Output of a DFT surrogate (not first-principles results)

When In0.6875Al0.3125P/In0.25Al0.75As0.5Sb0.5 on GaSb(001) is calculated with ML-HSE06+SOC (remark: this method failed a lab check), the electron barrier from the first layer into the second is 0.43 eV.
When the interface of AlSbP (P content 37.5%) with GaAsP (P content 50%) on a (001) In0.375Al0.625As substrate is calculated with ML-HSE06+SOC (remark: this method failed a lab check), the electron barrier from the first layer into the second is -0.16 eV.
We ran ML-HSE06+SOC on In0.9375Ga0.0625As/In0.625Al0.125Ga0.25As on In0.55Ga0.45As(001) (remark: this method failed a lab check) and found that its electron barrier from the first layer into the second is 0.23 eV.
We ran ML-HSE06+SOC on the interface of AlPSb (Sb content 62.5%) with Al0.6875Ga0.3125As0.5Sb0.5 on a (001) InAs substrate (remark: this method failed a lab check) and found that its electron barrier from the first layer into the second is 0.22 eV.
When the interface of InAlAs (In content 43.75%) with InGaP (In content 68.75%) on a (001) Al0.5Ga0.5As substrate is calculated with ML-HSE06+SOC (remark: this method failed a lab check), the electron barrier from the first layer into the second is -0.23 eV.
We ran ML-HSE06+SOC on the interface of GaAs with GaP on a (001) GaAs substrate (remark: this method failed a lab check) and found that its electron barrier from the first layer into the second is 0.02 eV.
When AlAs0.0625P0.9375/Al0.0625Ga0.9375P on GaAs(001) is calculated with ML-HSE06+SOC (remark: this method failed a lab check), the electron barrier from the first layer into the second is 0.31 eV.
We ran ML-HSE06+SOC on the interface of AlGaAs (Al content 12.5%) with AlAs0.625P0.25Sb0.125 on a (001) GaAs substrate (remark: this method failed a lab check) and found that its electron barrier from the first layer into the second is -0.10 eV.
When GaAs/Zn0.3125Cd0.6875Se on GaSb(110) is calculated with ML-HSE06+SOC (remark: this method failed a lab check), the electron barrier from the first layer into the second is 0.34 eV.
We ran ML-HSE06+SOC on the interface of In0.9375Ga0.0625As0.5P0.4375Sb0.0625 with ZnSe on a (001) In0.4375Ga0.5625P substrate (remark: this method failed a lab check) and found that its electron barrier from the first layer into the second is 0.57 eV.
When the interface of InGaP (In content 50%) with In0.0625Al0.9375As0.5P0.5 on a (001) In0.25Ga0.75As substrate is calculated with ML-HSE06+SOC (remark: this method failed a lab check), the electron barrier from the first layer into the second is -0.15 eV.
When the interface of Ge with In0.0625Al0.875Ga0.0625As on a (001) GaAs substrate is calculated with ML-HSE06+SOC (remark: this method failed a lab check), the electron barrier from the first layer into the second is 0.06 eV.
We ran ML-HSE06+SOC on Al0.1875Ga0.8125Sb/In0.1875Al0.1875Ga0.625As0.125Sb0.875 on In0.25Ga0.75Sb(001) (remark: this method failed a lab check) and found that its electron barrier from the first layer into the second is -0.14 eV.
We ran ML-HSE06+SOC on the interface of CdSe with Hg0.3125Zn0.6875S0.0625Te0.9375 on a (001) InAs substrate (remark: this method failed a lab check) and found that its electron barrier from the first layer into the second is 0.61 eV.
When ZnS0.5Te0.5/AlSb on GaSb(001) is calculated with ML-HSE06+SOC (remark: this method failed a lab check), the electron barrier from the first layer into the second is 0.54 eV.
We ran ML-HSE06+SOC on InAs0.625P0.375/In0.75Al0.25P on GaSb(001) (remark: this method failed a lab check) and found that its electron barrier from the first layer into the second is 0.57 eV.
When the interface of In0.75Al0.1875Ga0.0625As0.75Sb0.25 with InAs on a (001) InP0.5625Sb0.4375 substrate is calculated with ML-HSE06+SOC (remark: this method failed a lab check), the electron barrier from the first layer into the second is -0.29 eV.
When the interface of In0.0625Al0.5Ga0.4375Sb with In0.5625Ga0.4375As0.625Sb0.375 on a (001) InP substrate is calculated with ML-HSE06+SOC (remark: this method failed a lab check), the electron barrier from the first layer into the second is -0.74 eV.
We ran ML-HSE06+SOC on the interface of In0.375Ga0.625As0.125Sb0.875 with In0.4375Al0.5625As0.5Sb0.5 on a (110) InP substrate (remark: this method failed a lab check) and found that its electron barrier from the first layer into the second is 0.26 eV.
We ran ML-HSE06+SOC on the interface of AlGaSb (Al content 56.25%) with Al0.375Ga0.625As0.0625Sb0.9375 on a (001) GaSb substrate (remark: this method failed a lab check) and found that its electron barrier from the first layer into the second is -0.16 eV.
When Al0.25Ga0.75Sb/In0.4375Al0.5625As0.75Sb0.25 on InAs(001) is calculated with ML-HSE06+SOC (remark: this method failed a lab check), the electron barrier from the first layer into the second is -0.39 eV.
We ran ML-HSE06+SOC on In0.625Al0.0625Ga0.3125As/AlAs on GaAs(001) (remark: this method failed a lab check) and found that its electron barrier from the first layer into the second is 0.54 eV.
When the interface of InGaAs (In content 75%) with In0.125Ga0.875P0.875Sb0.125 on a (001) InAs substrate is calculated with ML-HSE06+SOC (remark: this method failed a lab check), the electron barrier from the first layer into the second is 0.48 eV.
When In0.5Ga0.5As0.5P0.5/In0.625Al0.375As on GaP(110) is calculated with ML-HSE06+SOC (remark: this method failed a lab check), the electron barrier from the first layer into the second is -0.15 eV.